A fitted model's guesses for real and hypothetical materials (not simulated directly):

FeMo5 [Cmmm] / ML-r²SCAN / max. phononic bandgap width: 0 cm^-1
K4AcSe3S2 [P-62m], at 300 K / ML-r2SCAN+rVV10 / heat-capacity-weighted anharmonic linewidth-to-frequency ratio in percent: 3.95
Y$_2$Cr$_9$Fe$_3$Si$_4$Rh$_4$ [P$\bar{4}$m2, no. 115] / ML-r²SCAN / C$_{33}$: 217 GPa
ZrNiAs2 [I-42d] / ML-r²SCAN / total magnetic moment per atom: 0.001 Bohr magnetons per atom
Ti2Be3Ge [P63/mmc] / ML-r²SCAN / R at λ = 550 nm: 50.1 %
Al$_2$ZnBr$_8$ [C2/m, no. 12] / ML-r2SCAN+rVV10 / ZPE: 27.4 meV atom⁻¹
Ru$_4$NiCa$_5$ [P$\bar{3}$m1, no. 164] / ML-r²SCAN / interband part of Im ε(ω) at a photon energy of 3 eV: 9.1
chalcopyrite-type BeSiP$_2$, As replacing Si, at the defect's most favorable μ limit / ML-r2SCAN with HSE06 band edges (remark: further charges may be stable) / E$_{form}$ at the VBM (q = 0): 1.41 eV
strontium thioaluminate (SrAl$_2$S$_4$) [Pnma, no. 62] / ML-r2SCAN+rVV10 / Young's modulus E: 77 GPa
SnCo$_2$Ti$_3$ [Cmcm, no. 63] / ML-r²SCAN / spin polarization P at the Fermi energy: 14 %
ZrTe$_2$(0001) [P$\bar{3}$m1]/Tl(0001) [P6$_3$/mmc] / ML-r2SCAN+rVV10 / contact potential difference Φ(ZrTe$_2$) − Φ(Tl): 1.52 eV
HgAgBaF$_6$ [C2, no. 5] / ML-r2SCAN+U / hydrostatic pressure coefficient of the energy gap: -23 meV/GPa
AlBiB$_2$O$_6$ [Cmmm, no. 65] / ML-r²SCAN / energy separation ΔE to the next valence band: 0.389 eV
SrP$_5$ [P2$_1$/m, no. 11] / ML-r²SCAN / R at λ = 650 nm: 29.3 %
InPO3S [P1], at 300 K / ML-r2SCAN+rVV10 / cutoff frequency for 50% of the phonon heat transport: 42.5 cm^-1
YS$_2$H$_2$Cl [P2$_1$/m, no. 11] / ML-r2SCAN+rVV10 shifted to the HSE06 gap / direct absorption onset at α = 1 μm⁻¹: 3.86 eV
MgCu$_2$GeTe$_4$ [I$\bar{4}$, no. 82], I at an interstitial site / ML-r2SCAN, against HSE06's band edges / trap depth of the deepest defect level, relative to the nearest band edge: 0.274 eV
Li2PaNpO6 [Fm-3m] / ML-r²SCAN / magnetisation μ$_{0M}$: 0.174 T
NiPa$_2$B$_{10}$ [Pbam, no. 55] / ML-r²SCAN / density of states at the Fermi energy: 0.412 per eV per atom
Pt$_3$Se [Cmcm, no. 63] / ML-r²SCAN / Poisson's coefficient ν: 0.364
Zn9CuPd8Au10 [P-1] / ML-r²SCAN / R at λ = 550 nm: 58.4 %
Zn$_2$MnRu$_2$O$_8$ [P$\bar{1}$, no. 2] / ML-r2SCAN+U / C$_{11}$: 247 GPa
AgScMn2O7 [C2] / ML-r2SCAN+U / C$_{12}$: 83 GPa
GaTmKSi$_2$Se$_6$ [P3m1, no. 156], 300 K / ML-r2SCAN+rVV10 / C$_V$: 1.41 MJ/(m³ K)